At the ML-r2SCAN+rVV10 with HSE06 band edges level, monolayer Bi2Te3 on Pt3Sn(111) (remark: this method failed a lab check) shows a Schottky barrier to the conduction band of -0.49 eV.